Rough figures, taken from calculations and perturbed at random.

Approximate r²SCAN puts the solute–vacancy binding energy E_b (E_b > 0 for attraction) for Nb migration by the vacancy mechanism in Ta (Im-3m, bcc, on Ta's site, paired with a vacancy of Ta) at 0.0 eV.
In this work, the solute–vacancy binding energy E_b (E_b > 0 for attraction) for diffusion of the Mg_Au-V_Au complex in Au at the approximate r²SCAN level is 0.0 eV.
In the case of diffusion of the Zn_Ir-V_Ir complex in Ir, the solute–vacancy binding energy E_b (E_b > 0 for attraction) from approximate r²SCAN is -0.01 eV.
The short answer is that the approximate r²SCAN solute–vacancy binding energy E_b (E_b > 0 for attraction) for Ta migration by the vacancy mechanism in W (Im-3m, bcc, on W's site, paired with a vacancy of W) is about -0.10 eV.
As for Si migration by the vacancy mechanism in Ir (Fm-3m, fcc, on Ir's site, paired with a vacancy of Ir), the solute–vacancy binding energy E_b (E_b > 0 for attraction) with approximate r²SCAN comes out at about 0.2 eV.
Turning to diffusion of the Si_Pt-V_Pt complex in Pt (remark: The final single points moved r2SCAN's barrier by -0.10 eV, so it depends on the k-points, or on which electronic state a run finds), the approximate r²SCAN solute–vacancy binding energy E_b (E_b > 0 for attraction) amounts to about 0.3 eV.
If approximate r²SCAN is used for diffusion of the Ta_W-V_W complex in W, the resulting solute–vacancy binding energy E_b (E_b > 0 for attraction) is 0.01 eV.
Estimated solute–vacancy binding energy E_b (E_b > 0 for attraction) for diffusion of the Si_Nb-V_Nb complex in Nb (approximate r²SCAN): 0.58 eV.
Next is diffusion of the Al_W-V_W complex in W, where approximate r²SCAN puts the solute–vacancy binding energy E_b (E_b > 0 for attraction) at 0.21 eV.
We consider Mo migration by the vacancy mechanism in Rh (Fm-3m, fcc, on Rh's site, paired with a vacancy of Rh), for which the approximate r²SCAN solute–vacancy binding energy E_b (E_b > 0 for attraction) is about -0.05 eV.
Based on approximate r²SCAN, the solute–vacancy binding energy E_b (E_b > 0 for attraction) for Pd migration by the vacancy mechanism in Rh (Fm-3m, fcc, on Rh's site, paired with a vacancy of Rh) is estimated at 0.14 eV.
Note on diffusion of the Pd_Ta-V_Ta complex in Ta (Im-3m, bcc): solute–vacancy binding energy E_b (E_b > 0 for attraction) with approximate r²SCAN is about 0.28 eV.
At the approximate r²SCAN level, the solute–vacancy binding energy E_b (E_b > 0 for attraction) for diffusion of the Cu_Rh-V_Rh complex in Rh is 0.0 eV.
We consider diffusion of the Nb_Ni-V_Ni complex in Ni, for which the approximate r²SCAN solute–vacancy binding energy E_b (E_b > 0 for attraction) is 0.20 eV.
With the approximate r²SCAN functional, the solute–vacancy binding energy E_b (E_b > 0 for attraction) for vacancy-mediated vanadium diffusion on the Al sublattice in Al works out to 0.14 eV.
The approximate r²SCAN prediction for the solute–vacancy binding energy E_b (E_b > 0 for attraction) of diffusion of the Ge_Pt-V_Pt complex in Pt is about 0.2 eV.
